Values estimated by a neural network for possibly hypothetical materials (not calculations).

Calculations on a C4H4N2OS(210) slab [P21/c] (from the bulk band edges) with ML-r2SCAN yield an ionisation energy of 5.95 eV.